We used a machine-learned model to estimate what the named method would give for every value below; these are not calculations or measurements. Some random noise has been added.

Going by ML-r2SCAN, the segregation energy per atom (most stable interface position minus a position inside the semiconductor) for the Mn interstitial where PdGe (MnP type) meets Si (111) (remark: an idealized interface) should be about -2.0 eV.
The ML-r2SCAN relaxed separation work (lower of the values for leaving the impurity on the film or on the substrate) for an overlayer of Pb (111) on MgF₂ (110) with P at a dose of 1.1e15 cm^-2 at the buried interface (remark: not checked against measurements) is 0.1 J m-2.
The value we adopt for the ML-HSE06 vacancy-dopant cluster binding energy (amount by which the neutral cluster lies below all its isolated neutral parts) of the vacancy-dopant cluster P3TeV in α-germanium is 6.4 eV.
When a single W interstitial held at a dopant-vacancy complex of composition InV in diamond cubic Si (Fd-3m, #227) is treated with ML-HSE06, the trap binding energy (last interstitial only, all species neutral, positive if trapped) is 2.5 eV.
Property: segregation energy (negative when the best interface site is more stable than a site inside the semiconductor); system: an interface between Sb (arsenic type) and Ge (110) containing one Ti atom in an interstitial position (remark: an idealized interface); ML-r2SCAN value: -1.01 eV.
The ML-r2SCAN+rVV10 data give the relaxed film-substrate work of separation for the Ag (001)/Nb₂O₅ (111) interface after the addition of S at 1 monolayer coverage (remark: this method failed a lab check: a work of adhesion's change between two substrates) as 0.4 J m-2.
In the ML-HSE06 description of the (Ni$_{Si}$ + Fe$_{Si}$) complex in zircon-type hafnium(IV) silicate, the pairing energy for neutral defects (positive means attraction) is 0.8 eV.
The ML-HSE06 data give the association energy for neutral defects (> 0 is attractive) for interstitial B next to interstitial Ta in InGaZnO4 (P2/m, an ordered alloy) as about 0.00 eV.
For the Pd_Ge–Sc_Si pair in zinc blende SiGe (F-43m, an ordered alloy), ML-HSE06 gives the binding energy for neutral pair from neutral constituents (energy released on pairing) as 1.4 eV.
Turning to the Co interstitial at the plane of contact between NbGe₂ (CrSi2 type) and Si (001) (remark: an idealized interface), the ML-r2SCAN best-site segregation energy amounts to -1.66 eV.
Entry for a substitutional Sn atom at the Cd/Si (001) interface (remark: an idealized interface): ML-r2SCAN segregation energy (energy change on moving the dopant from inside the semiconductor to its most stable interface site) = -0.42 eV.
We report the ML-r2SCAN best-site segregation energy for Cu at an interstitial site at the interface that Si (001) forms with Sr (remark: an idealized interface) as about -1.5 eV.
